HgMg₂Se₄Zn [I4̄2m], Li atom occupying a Hg lattice site (Li_Hg) by ML-r2SCAN+rVV10 with HSE06 band edges (remark: further charges may be stable) => (0/-1) charge transition level above the VBM 0.4 eV
Ge₀.₂₂Se₀.₇₈ glass by ML-r2SCAN+D3 (remark: a learned potential made the glass) => formation energy per atom (ΔEf) -0.1 eV atom⁻¹